Estimated by a model fitted to DFT

1. monoclinic HfO2 [P21/c, monoclinic], Na-on-Hf substitution neighboring a P-on-Hf substitution (Na(Hf)–P(Hf)): surrogate HSE (remark: shallow levels aren't counted) transition level ε(+1/0) measured from the VBM 0.71 eV